Output of a DFT surrogate for known or invented materials

We ran ML-DFT-HSE06 on tetragonal Nb4InCu2Ag24Sn9 in #129 and found that its predicted band gap is 0.0 eV.
We ran ML-DD-r2SCANH with spin-orbit coupling on monoclinic Nd9YZrTa3NO23 in #15 (remark: 4f levels left out) and found that its predicted band gap is 5.0 eV.